These calculated values have been blurred a little, so none is exact.

Checked the approximate DFT-HSE06 migration barrier (along [0 0 1]) for Ta migration by the interstitial mechanism in HfZrO4 (Pc, ordered ferroelectric, charge +2, unpaired electrons: 1) and got about 2.79 eV.
Approximate DFT-HSE06 | interstitial F (Fᵢ) diffusion in zircon-type ZrSiO₄ (I4₁/amd, tetragonal, singly positive) (remark: At the highest saddle the closed shell isn't the lowest electronic state) | migration barrier (along [0 1 0]) | 2.31 eV
For v_As-mediated P_As diffusion in ordered zinc-blende InGaAs₂ (P-4m2, tetragonal, singly positive), the migration barrier (within the (0 0 1) plane) expected from approximate DFT-HSE06 is 1.91 eV.
In the approximate DFT-HSE06 description of interstitial Li (Liᵢ) diffusion in rutile SnO₂ (P4₂/mnm, tetragonal, singly positive), the migration barrier (along [0 0 1]) is about 0.28 eV.
The approximate DFT-HSE06 prediction for the migration barrier (in all three dimensions) of interstitial Br (Brᵢ) diffusion in AlAs (singly negative) is 0.8 eV.
The entry for interstitial Si (Siᵢ) diffusion in rutile GeO₂ (P4₂/mnm, tetragonal, net charge +4) records the approximate DFT-r2SCAN migration barrier (along [0 0 1]) as about 1.7 eV.
Approximate DFT-r2SCAN migration barrier (in all three dimensions) for Zr migration by the interstitial mechanism in Al2O3 (R-3c, corundum, charge +4) (remark: 2 of the search's elastic bands or relaxations gave no result, which could hide a lower path): about 4.68 eV.
